ML estimates for possibly hypothetical materials:

β-Ga2O3–β-AlGa0.75In0.25O3 heterointerface on a (010) β-Al0.25In0.5Ga1.25O3 substrate by an ML model of a dielectric-dependent hybrid + SOC (remark: this method failed a lab check) => conduction-band offset (β-AlIn0.25Ga0.75O3 minus β-Ga2O3) 0.62 eV
LaAlO3/La0.5Bi0.5Al0.5Ga0.5O3 on SrTiO3(001) by an ML model of a dielectric-dependent hybrid + SOC (remark: this method failed a lab check) => conduction-band offset (La0.5Bi0.5Al0.5Ga0.5O3 minus LaAlO3) -0.88 eV
NaNbO3/Ba0.5Sr0.5Hf0.25Ti0.75O3 on SrTiO3(001) by an ML model of a dielectric-dependent hybrid + SOC (remark: this method failed a lab check) => conduction-band offset (Ba0.5Sr0.5Hf0.25Ti0.75O3 minus NaNbO3) 0.31 eV
BaSn0.5Ti0.5O3/KTaO3 on K0.5Ag0.5NbO3(001) by an ML model of a dielectric-dependent hybrid + SOC (remark: this method failed a lab check) => conduction-band offset (KTaO3 minus BaSn0.5Ti0.5O3) -1.24 eV
BaTi0.25Zr0.75O3–KNbO3 heterointerface on a (001) Ca0.5Pb0.5HfO3 substrate by an ML model of a dielectric-dependent hybrid + SOC (remark: this method failed a lab check) => conduction-band offset (KNbO3 minus BaZr0.75Ti0.25O3) -1.19 eV
NaTa0.25Sb0.75O3/NaSbO3 on SrTiO3(001) by an ML model of a dielectric-dependent hybrid + SOC (remark: this method failed a lab check) => conduction-band offset (NaSbO3 minus NaTa0.25Sb0.75O3) -1.17 eV
K0.5Ag0.5NbO3/PbHf0.25Ti0.75O3 on SrZr0.5Hf0.5O3(001) by an ML model of a dielectric-dependent hybrid + SOC (remark: this method failed a lab check) => conduction-band offset (PbHf0.25Ti0.75O3 minus K0.5Ag0.5NbO3) 0.33 eV
Sr0.5Ba0.5HfO3–LaY0.5Al0.5O3 heterointerface on a (001) GdScO3 substrate by an ML model of a dielectric-dependent hybrid + SOC (remark: this method failed a lab check) => conduction-band offset (LaAl0.5Y0.5O3 minus Ba0.5Sr0.5HfO3) 1.22 eV
β-Al1.5Ga0.5O3/β-Al0.5In0.25Ga1.25O3 on β-Al0.5In0.25Ga1.25O3(−201) by an ML model of a dielectric-dependent hybrid + SOC (remark: this method failed a lab check) => conduction-band offset (β-Al0.5In0.25Ga1.25O3 minus β-Al1.5Ga0.5O3) -0.88 eV
PbTi0.75Hf0.25O3–YIn0.75Sc0.25O3 heterointerface on a (001) KTa0.75Nb0.25O3 substrate by an ML model of a dielectric-dependent hybrid + SOC (remark: this method failed a lab check) => conduction-band offset (YSc0.25In0.75O3 minus PbHf0.25Ti0.75O3) 2.04 eV
Sr0.5Ca0.5Zr0.75Ti0.25O3–PbZrO3 heterointerface on a (001) La0.5Y0.5Ga0.75In0.25O3 substrate by an ML model of a dielectric-dependent hybrid + SOC (remark: this method failed a lab check) => conduction-band offset (PbZrO3 minus Sr0.5Ca0.5Zr0.75Ti0.25O3) -0.40 eV
K0.5Na0.5Ta0.25Nb0.75O3/PbZrO3 on PrScO3(001) by an ML model of a dielectric-dependent hybrid + SOC (remark: this method failed a lab check) => conduction-band offset (PbZrO3 minus K0.5Na0.5Ta0.25Nb0.75O3) 1.04 eV